Machine-learning estimates, not calculations

Calculations on Fe(100) on a cubic SrZrO3(100) substrate with ML-r2SCAN+rVV10 (remark: this method failed a lab check: work of separation) yield an ideal work of separation of 2.47 J/m^2. Calculations on Au2O3(110) on a TlBiS2(01-12) substrate with ML-r2SCAN+rVV10 yield an ideal work of separation of 2.21 J/m^2. With ML-r2SCAN+rVV10, we obtain for body-centered cubic W(110) on a VTc(110) substrate an ideal work of separation of 5.89 J/m^2. With ML-r2SCAN+rVV10, we obtain for Rb2Te(111) on a cubic ZrO2(111) substrate an ideal work of separation of 0.26 J/m^2. Calculations on Fm-3m Co2FeAl(110) on Fm-3m Cs2PtCl6(110) with ML-r2SCAN+rVV10 (remark: this method failed a lab check: work of separation) yield an ideal work of separation of 0.74 J/m^2. Calculations on Ta5Ge3(110) on a Ta(110) substrate with ML-r2SCAN+rVV10 yield an ideal work of separation of 4.55 J/m^2. With ML-r2SCAN+rVV10, we obtain for VB2(10-12) on a LaSF(001) substrate (remark: this method failed a lab check: work of separation) an ideal work of separation of 1.83 J/m^2. With ML-r2SCAN+rVV10, we obtain for Pnma PtSi(100) on Cm InGa3N4(010) [wurtzite (11-20)] (remark: this method failed a lab check: work of separation) an ideal work of separation of 2.54 J/m^2. With ML-r2SCAN+rVV10, we obtain for P63/mmc MoTe2(0001) on Pnma TlF3(010) an ideal work of separation of 0.61 J/m^2. With ML-r2SCAN+rVV10, we obtain for Th(100) on a ScS(100) substrate an ideal work of separation of 1.82 J/m^2. With ML-r2SCAN+rVV10, we obtain for Pm-3m ScRh3(110) on Fm-3m LiI(100) (remark: this method failed a lab check: work of separation) an ideal work of separation of 1.03 J/m^2. With ML-r2SCAN+rVV10, we obtain for HoRh(111) on a trigonal SiO2(10-10) substrate (remark: this method failed a lab check: work of separation) an ideal work of separation of 3.15 J/m^2. Calculations on SrTl(110) on a La2Si2O7(011) substrate with ML-r2SCAN+rVV10 (remark: this method failed a lab check: work of separation) yield an ideal work of separation of 1.39 J/m^2. With ML-r2SCAN+rVV10, we obtain for Fm-3m ScSe(100) on I-4 Ni3P(100) an ideal work of separation of 2.31 J/m^2. Calculations on P63/mmc WB2(0001) on P63/mmc V2AlC(0001) with ML-r2SCAN+rVV10 yield an ideal work of separation of 6.58 J/m^2. With ML-r2SCAN+rVV10, we obtain for La2BiO2(103) on an In(001) substrate an ideal work of separation of 0.78 J/m^2. Calculations on Pnma PtSi(100) on I4/mmm In(101) with ML-r2SCAN+rVV10 yield an ideal work of separation of 1.91 J/m^2. Calculations on SrTl(110) on a MgPd(111) substrate with ML-r2SCAN+rVV10 yield an ideal work of separation of 2.07 J/m^2. Calculations on P6/mmm NdGa2(10-11) on R-3m Sb2Te3(0001) with ML-r2SCAN+rVV10 (remark: this method failed a lab check: work of separation) yield an ideal work of separation of 0.88 J/m^2. Calculations on Zr2Se(010) on a TiTc(110) substrate with ML-r2SCAN+rVV10 yield an ideal work of separation of 3.44 J/m^2. With ML-r2SCAN+rVV10, we obtain for Co2MnSn(100) on a Co2B(110) substrate an ideal work of separation of 4.58 J/m^2. Calculations on Cu2CdSnS4(103) on a BaO2(110) substrate with ML-r2SCAN+rVV10 yield an ideal work of separation of 0.71 J/m^2. With ML-r2SCAN+rVV10, we obtain for Fm-3m Co2FeAl(100) on P-3m1 Nd2O2Se(01-11) (remark: this method failed a lab check: work of separation) an ideal work of separation of 1.8 J/m^2. With ML-r2SCAN+rVV10, we obtain for In(101) on PtSi(111) (MnP structure) (remark: this method has passed no lab check, and failed one on pairs that react) an ideal work of separation of 1.74 J/m^2. With ML-r2SCAN+rVV10, we obtain for GdAlO3(100) on a Si2N2O(110) substrate an ideal work of separation of 2.33 J/m^2. With ML-r2SCAN+rVV10, we obtain for Pm-3m LaPd3(110) on P-4m2 InGaP2(112) [zincblende (110)] (remark: this method failed a lab check: work of separation) an ideal work of separation of 2.37 J/m^2. Calculations on P-421c Pd4S(100) on Pm-3m RuAl(110) with ML-r2SCAN+rVV10 yield an ideal work of separation of 3.72 J/m^2. Calculations on Pm-3m TiRe(100) on P63/mmc Pm(0001) with ML-r2SCAN+rVV10 yield an ideal work of separation of 3.69 J/m^2. Calculations on AlB2(0001) on a HfB12(111) substrate with ML-r2SCAN+rVV10 yield an ideal work of separation of 4.87 J/m^2. Calculations on Ta2Si(101) on a Ni(111) substrate with ML-r2SCAN+rVV10 yield an ideal work of separation of 4.28 J/m^2. Calculations on Ni(111) on a hexagonal CdSe(0001)A substrate with ML-r2SCAN+rVV10 (remark: this method failed a lab check: work of separation) yield an ideal work of separation of 1.7 J/m^2. With ML-r2SCAN+rVV10, we obtain for SmRh(111) on a Sc3InN(111) substrate an ideal work of separation of 3.05 J/m^2.